# Approximate values from a learned model for known or invented materials (not first-principles results)

At the ML-DFT-HSE06 level, Sr6HfZn3Se14 (Pa-3) shows an electronic permittivity of 6.0.

According to ML-r2SCAN with HSE06 band edges, an Y-site vacancy (VY) in yttrium metaborate (No. 72) (optimal growth conditions for forming the defect) (remark: further charges may be stable) has a formation energy with Fermi level in mid gap of 2.0 eV.

According to ML-DFT-HSE06, Au₇IrSnAl₃Ca₂ (No. 99) has an estimated band gap of 0.0 eV.

At the ML-r2SCAN+U level, Ge/W site exchange in TiGeWO₆ (No. 10) (charge: 0) shows an energy to exchange two nearby atoms of 1.0 eV.

According to ML-DFT-r2SCAN, Sr2InNbO6 (Fm-3m) has a static dielectric constant of 39.

According to ML-r2SCAN+rVV10, a KAs(001)/Ba₂TiSi₂O₈(100) stack (remark: this method failed a lab check) has a work of separation of 0.6 J/m².

At the ML-r2SCAN+rVV10 level, amorphous Sb59Ge15Se26 (remark: a learned potential made the glass) shows a formation energy of 0.0 eV/atom.

According to ML-r2SCAN+U, the (31-1) facet of Nb₂NiMg₂O₈ (No. 15) has a surface energy of 1.1 J/m2.

According to an ML model of a learned potential, amorphous Si₀.₆₇Ti₀.₃₃O₁.₀₂N₀.₆₅ has a density of 3.1 g/cm³.

At the ML-DFT-r2SCAN level, a neutral O vacancy in BiCu2O3 (P21/m) (O-rich) shows a formation energy of 2.5 eV.

According to ML-r2SCAN+rVV10, bilayer ZrTiSe4 (remark: this method failed a lab check) has a work of separation of 0.31 J/m².

At the ML-DFT-r2SCAN level, crystalline MoAu on amorphous HfO2 (remark: a learned potential made the glass; this method failed a lab check) shows an effective work function of 4.4 eV.

According to ML-r2SCAN+rVV10, Sb₂S₂Se (No. 9) has a hole mass of 0.8 m_e.

According to ML-HSE06 with spin–orbit coupling, the AlGaN (Al fraction 0.625)–InGaN (In fraction 0.1875) heterointerface, pseudomorphic on GaN(0001) (remark: this method failed a lab check) has an electron barrier from the first layer into the second of -1.3 eV.

At the ML-DFT-r2SCAN level, Ga₂Ni₃Hf (No. 187) shows a shear modulus of 74 GPa.

According to ML-r2SCAN+rVV10, the N-terminated δ-MoN-structured MoN(11−20)–AgMg(110) interface (remark: this method failed a lab check) has a work of separation of 1.4 J/m².